In place of calculations or measurements, all entries below give a machine-learned model's estimate of what the named method would yield. Some random noise has been added.

When interstitial O next to interstitial W in HfO2 (Pca21) is treated with ML-estimated HSE, the complex binding energy (neutral defects, energy cost of separating the pair) is 5.3 eV.
At the ML-estimated HSE level, the pair binding energy (neutral pair from neutral constituents, positive means attraction) for the Zr_Si–Pd_i pair in zinc-blende SiGe (F-43m, an ordered alloy) is about 1.68 eV.
When the Se-on-Si substitution at the Si(100) face beneath a layer of LaGe (relaxed from COD 7222537) (remark: an idealized interface) is treated with ML-estimated r²SCAN, the bulk-to-interface segregation energy is -3.4 eV.
The entry for Mn at an interstitial site at the interface of Si(111) with an overlayer of NbGe2 (remark: an idealized interface) records the ML-estimated r²SCAN segregation energy per dopant atom as -2.0 eV.
For reference, the ML-estimated r²SCAN interfacial dopant segregation energy for interstitial Ti where Er3Si5 (AlB2 type with ordered vacancies) meets Ge(110) (remark: an idealized interface) is about -3.6 eV.
With exchange and correlation described by ML-estimated HSE, the binding energy of the added interstitial for the Mo interstitial trapped by a single SiV defect in diamond-cubic Ge (remark: all defects neutral) is about 3.9 eV.
Estimated segregation energy for Sb substituting for Si at the boundary between Si(110) and a film of PdSi (MnP type) (remark: an idealized interface) (ML-estimated r²SCAN): -1.3 eV.
If you need the binding energy (neutral pair relative to its separate neutral parts, positive if bound) for the nearest-neighbour configuration of the Ta adatom and substitutional Si on the S site in 1L-WS2, ML-estimated HSE gives about 1.1 eV.
Method: ML-estimated HSE; property: binding energy of the complex (energy released on pairing) for neutral defects; structure: substitutional cobalt on the germanium site adjacent to substitutional cadmium on the silicon site in zinc-blende Si0.5Ge0.5 (an ordered alloy); value: 0.6 eV.
For the work of separation (relaxed, with the impurity staying on whichever surface gives the lower energy) for the Sn(100)/PdCoO2(01-12) (delafossite structure) interface with 11.6 atoms/nm² of Si (remark: not checked against measurements), the ML-estimated r²SCAN value is 1.1 J/m^2.
What does ML-estimated HSE give for the binding energy E_b (energy cost of separating the pair) for neutral defects of a Sc–Au defect pair (Sc_Ge–Au_i) in zinc-blende Si0.5Ge0.5 (F-43m, an ordered alloy)? about 2.8 eV.
The ML-estimated HSE result for the binding energy (energy released on pairing) for neutral pair from neutral constituents of the V<sub>O</sub>-Zn<sub>i</sub> complex in cuprite Cu<sub>2</sub>O is about 1.7 eV.
With exchange and correlation described by ML-estimated HSE, the binding energy Eb for neutral defects (isolated defects minus complex) for the Na_Ge-Al_Ge complex in zinc-blende SiGe (ordered alloy phase) is about 0.6 eV.
The pair binding energy (positive = bound) for neutral defects that ML-estimated HSE assigns to Cr$_\text{Si}$-Ta$_\text{i}$ in zinc-blende Si$_{0.5}$Ge$_{0.5}$ (chemically ordered alloy) is 2.4 eV.
What does ML-estimated HSE give for the binding energy (positive if they attract) (between neutral defects) of Cd on Si's site next to interstitial Nb in α-quartz SiO2 (P3221)? 9.8 eV.
This section concerns a pair made of the Ru interstitial and Pd incorporated on the B sublattice in cubic BAs (F-43m, no. 216), whose binding energy (positive if they attract) (between neutral defects) in ML-estimated HSE is 1.8 eV.
The value we adopt for the ML-estimated HSE binding energy (positive if bound) for neutral defects of Se on P's site next to Si on Ga's site in zinc-blende GaP (F-43m) is 0.0 eV.
For the Eb for neutral pair from neutral constituents (energy released on pairing) for the La–Y complex (La_Ge–Y_Ge) in Ge, the ML-estimated HSE value is 2.51 eV.
